Surrogate-model predictions

surrogate HSE06 gives substitutional Ba on the Hf site immediately neighbouring a vacant Hf site in monoclinic HfO2 a Fermi-level-dependent binding energy at the host's own trapped hole's level of 1.41 eV.